Estimates for ideal, clean interfaces

ML-estimated r2SCAN+rVV10 run on β-W(100)/tetragonal W₅Si₃(100) finished: interfacial work of separation = 4.34 J m-2